# Approximate values from a learned model for materials that may not exist

crystal	functional	work of separation without relaxation [J/m^2]
single-layer HfS2 on a Ru(10-10) electrode	ML-r2SCAN+rVV10	2.10
monolayer GeS on CuZn(110)	ML-r2SCAN+rVV10	0.93
single-layer SnO on a CuZn(110) electrode	ML-r2SCAN+rVV10	0.91
single-layer GaTe on an Y(0001) electrode	ML-r2SCAN+rVV10	3.02
single-layer WSe2 on a TiSe2 electrode	ML-r2SCAN+rVV10	0.29
single-layer Bi2Se3 on a ZrC(100) electrode	ML-r2SCAN+rVV10	0.57
single-layer WSe2 on a Ti3C2Cl2 electrode	ML-r2SCAN+rVV10	0.28
single-layer PbI2 on a NbSe2 electrode	ML-r2SCAN+rVV10	0.20
monolayer Bi2Se3 on Os(0001)	ML-r2SCAN+rVV10	2.55
single-layer MoSi2N4 on a Ru(10-10) electrode	ML-r2SCAN+rVV10	0.62
single-layer ZrSe3 on a Rh(111) electrode	ML-r2SCAN+rVV10	2.16
single-layer InSe on a PdBi2 electrode	ML-r2SCAN+rVV10	0.33